Estimates, from a fitted model

# ML-estimated Debye temperature Θ_D [kelvin]; ML-estimated formation enthalpy [eV/atom]; ML-estimated shear modulus [GPa]
DyVB4 810 -0.75 191
NbPt intermetallic 363 -0.62 126
GdHfMn intermetallic 212 -0.13 34.6
EuCr9Si3Ir22 324 -0.33 128
Y3As4Pt7 220 -0.95 42.4
LaSiB2Rh2 384 -0.75 64
strontium calcium indium nitride SrCa2In2N4 392 -0.71 57
Ta5Al2Sn intermetallic [I4/mcm] 292 -0.26 88